These calculated values have been blurred a little, so none is exact.

The band offset VBM(KTa₀.₇₅Nb₀.₂₅O₃) − VBM(K₀.₅Ag₀.₅NbO₃) obtained with approximate dielectric-dependent hybrid+SOC for KTa0.75Nb0.25O3/K0.5Ag0.5NbO3 on LaGa0.75Lu0.25O3(001) is -0.47 eV.
With approximate HSE06+SOC, the band offset VBM(In₀.₁₂₅Ga₀.₈₇₅P) − VBM(AlAs₀.₂₅P₀.₇₅) for the InₓGa₁₋ₓP (x = 0.125)–AlAs₁₋ₓPₓ (x = 0.75) heterointerface on a (110) Al₀.₂₅Ga₀.₇₅P substrate is about 0.31 eV.
Note on the β-(InₓGa₁₋ₓ)₂O₃ (x = 0.125)–β-AlₓIn₁₋ₓGaO₃ (x = 0.75) heterointerface on a (001) β-Al₀.₇₅In₀.₂₅GaO₃ substrate (remark: this method failed a lab check: barrier for holes): band offset VBM(β-In₀.₂₅Ga₁.₇₅O₃) − VBM(β-Al₀.₇₅In₀.₂₅GaO₃) with approximate dielectric-dependent hybrid+SOC is about -0.02 eV.
Our approximate HSE06+SOC estimate of the band offset VBM(Al₀.₄₃₇₅Ga₀.₅₆₂₅Sb) − VBM(In₀.₂₅Al₀.₃₇₅Ga₀.₃₇₅As₀.₀₆₂₅Sb₀.₉₃₇₅) for the AlₓGa₁₋ₓSb (x = 0.4375)–In₀.₂₅Al₀.₃₇₅Ga₀.₃₇₅As₀.₀₆₂₅Sb₀.₉₃₇₅ heterointerface on a (001) InAs₀.₅₆₂₅Sb₀.₄₃₇₅ substrate is about 0.3 eV.
